{"formula": "Y3Cu2In", "sg": "P4/mmm", "xc": "ML-r2SCAN meta-GGA", "bare plasma frequency ω_pl [eV]": 4.00}
{"formula": "CaPdZn", "sg": "Imma", "xc": "ML-r2SCAN meta-GGA", "bare plasma frequency ω_pl [eV]": 5.04}